# Predictions of a model fitted to DFT for known or invented materials

When K2GeTe3 (Cmce) is calculated with ML-r²SCAN+rVV10, the mean lattice thermal conductivity with one isotope of each element at 300 K by the Boltzmann equation in r2SCAN is 0.49 W/(m K).